{"compound": "amorphous Si90B7Nb3 at 2.140 g/cm³", "method": "ML-r2SCAN+rVV10", "remark": "a learned potential made the glass", "formation energy per atom [eV per atom]": 0.3}
{"compound": "AsCe4Mg4P7", "space_group": "I4/m, tetragonal", "method": "ML-r2SCAN+rVV10", "bulk modulus [GPa]": 75}
{"compound": "1L-GaS in contact with WSi2(110)", "method": "ML-r2SCAN+rVV10", "rigid work of separation [J/m^2]": 0.6}
{"compound": "O40Sn15TiZn8", "space_group": "Cm, monoclinic", "method": "ML-PBEsol", "electronic part of the relative permittivity (εel)": 4.5}
{"compound": "Na2Ba2NiH6", "space_group": "Pnma", "system": "Na vacancy", "method": "ML-r2SCAN with HSE06 band edges", "remark": "further charges may be stable", "acceptor level (−/0) above Ev [eV]": 0.5}
{"compound": "La2Sn3Te6", "space_group": "R-3m, rhombohedral", "system": "(0001) surface plane", "method": "ML-r2SCAN", "r²SCAN adsorption energy of H [eV]": 1.1}
{"compound": "Ga2S3Se2", "space_group": "P3121, trigonal", "method": "ML-r2SCAN", "ε∞ (r2SCAN)": 6.2}
{"compound": "interface between ZrSi and HfSiO4", "method": "ML-r2SCAN", "remark": "a learned potential made the glass", "unrelaxed work of adhesion [J/m^2]": 1.6}
{"compound": "monolayer MoSSe (S side down) on Td-WTe2", "method": "ML-r2SCAN+rVV10", "rigid work of separation [J/m^2]": 0.3}
{"compound": "amorphous As3Se9Si22Te66", "method": "ML-r2SCAN+D3", "remark": "a learned potential made the glass", "formation energy per atom [eV per atom]": 0.0}
{"compound": "Hg0.375Zn0.0625Cd0.5625Se–In0.375Ga0.625As0.3125Sb0.6875 heterointerface on a (001) InAs substrate", "method": "ML-HSE06 + spin-orbit coupling", "remark": "this method failed a lab check", "ΔEc (second layer relative to the first layer) [eV]": 0.6}
{"compound": "AgAuInGaO4", "space_group": "P21/m", "method": "ML-r2SCAN", "ε∞ (r2SCAN)": 6.1}
{"compound": "MoNa3O4", "space_group": "I-42m, tetragonal", "system": "(001) surface plane", "method": "ML-r2SCAN+U", "surface formation energy [J/m^2]": 0.5}
{"compound": "AgAuH6K2", "space_group": "C2, monoclinic", "method": "ML-r2SCAN", "conduction-band effective mass [m_e]": 0.5}
{"compound": "Sn4TiV", "space_group": "P21/m, monoclinic", "method": "ML-r2SCAN", "predicted electronic band gap [eV]": 0.0}
{"compound": "Li7O6Pa", "space_group": "P1, triclinic", "method": "ML-HSE06", "predicted electronic band gap [eV]": 5.4}